Approximate values from a learned model for real and hypothetical materials.

Calculations on HfRh2Ta (P4/mmm) with ML-r²SCAN yield an interband part of Im ε(ω) at a photon energy of 2 eV of 21.9.
Calculations on HfPt2Zn2 (No. 70) with ML-r²SCAN yield an interband part of Im ε(ω) at a photon energy of 2 eV of 24.2.
Calculations on ordered Sr1.5Ca1.5Zn4Bi2 (No. 143) with ML-r2SCAN+rVV10 yield an interband part of Im ε(ω) at a photon energy of 2 eV of 19.9.
With ML-r²SCAN, we obtain for ScCoIrGa (P-6m2) an interband part of Im ε(ω) at a photon energy of 2 eV of 20.9.
With ML-r²SCAN, we obtain for SrCo4Cr6 (P-6m2) an interband part of Im ε(ω) at a photon energy of 2 eV of 24.6.
With ML-r²SCAN, we obtain for W6Al5Sn (No. 71) an interband part of Im ε(ω) at a photon energy of 2 eV of 19.2.
Calculations on Rh4IrIn (No. 47) with ML-r²SCAN yield an interband part of Im ε(ω) at a photon energy of 2 eV of 29.4.
Calculations on Ca2Rh3PdAs4 (No. 115) with ML-r²SCAN yield an interband part of Im ε(ω) at a photon energy of 2 eV of 9.3.
With ML-r²SCAN, we obtain for CeCo2I2 (No. 139) an interband part of Im ε(ω) at a photon energy of 2 eV of 9.9.
With ML-r²SCAN, we obtain for Ba2Sr6Au (No. 225) an interband part of Im ε(ω) at a photon energy of 2 eV of 7.3.
With ML-r²SCAN, we obtain for V3RuCr (No. 12) an interband part of Im ε(ω) at a photon energy of 2 eV of 37.4.
With ML-r²SCAN, we obtain for Hf5Zr9MnGa6 (No. 164) an interband part of Im ε(ω) at a photon energy of 2 eV of 20.1.
Calculations on CaCu2Mg (No. 51) with ML-r²SCAN yield an interband part of Im ε(ω) at a photon energy of 2 eV of 7.5.
Calculations on SrMg5Ag2SnPdPt (No. 107) with ML-r²SCAN yield an interband part of Im ε(ω) at a photon energy of 2 eV of 12.4.
Calculations on Sr5Mg4Ga4 (Cmc21) with ML-r²SCAN yield an interband part of Im ε(ω) at a photon energy of 2 eV of 16.3.
With ML-r²SCAN, we obtain for Yb2CdSi2 (No. 127) an interband part of Im ε(ω) at a photon energy of 2 eV of 12.9.
Calculations on Ca2LaTbTmHf (No. 164) with ML-r²SCAN yield an interband part of Im ε(ω) at a photon energy of 2 eV of 15.8.
With ML-r²SCAN, we obtain for Sr2InGe3Au12 (No. 115) an interband part of Im ε(ω) at a photon energy of 2 eV of 15.4.
With ML-r²SCAN, we obtain for Ta5Zr4Ru (No. 123) an interband part of Im ε(ω) at a photon energy of 2 eV of 18.2.
With ML-r²SCAN, we obtain for TaAlRhGa (No. 216) an interband part of Im ε(ω) at a photon energy of 2 eV of 25.0.
Calculations on Mg3In4Ni2Ge8Ru (No. 139) with ML-r²SCAN yield an interband part of Im ε(ω) at a photon energy of 2 eV of 27.8.
Calculations on ErTiGe (No. 129) with ML-r²SCAN yield an interband part of Im ε(ω) at a photon energy of 2 eV of 17.7.
With ML-r2SCAN+rVV10, we obtain for Co2GeTe5 (Pnma) an interband part of Im ε(ω) at a photon energy of 2 eV of 18.7.
Calculations on Mo2Mn5Pt5 (C2/m) with ML-r²SCAN yield an interband part of Im ε(ω) at a photon energy of 2 eV of 32.3.
With ML-r²SCAN, we obtain for VAu2Pd2 (No. 12) an interband part of Im ε(ω) at a photon energy of 2 eV of 29.4.
With ML-r²SCAN, we obtain for Ba2Sr3Ge4 (No. 10) an interband part of Im ε(ω) at a photon energy of 2 eV of 12.2.
With ML-r2SCAN+rVV10, we obtain for InMoS2 (No. 194) an interband part of Im ε(ω) at a photon energy of 2 eV of 6.7.
With ML-r²SCAN, we obtain for SrMgPdGa2 (No. 44) an interband part of Im ε(ω) at a photon energy of 2 eV of 17.6.
With ML-r²SCAN, we obtain for Ti8V34Cu3Sn3 (No. 2) an interband part of Im ε(ω) at a photon energy of 2 eV of 25.0.
Calculations on Sr4Np3Si5Ge (No. 2) with ML-r²SCAN yield an interband part of Im ε(ω) at a photon energy of 2 eV of 14.9.
With ML-r²SCAN, we obtain for BaMg2In2 (No. 139) an interband part of Im ε(ω) at a photon energy of 2 eV of 16.4.
With ML-r2SCAN+rVV10, we obtain for La5Bi4Si (No. 87) an interband part of Im ε(ω) at a photon energy of 2 eV of 8.8.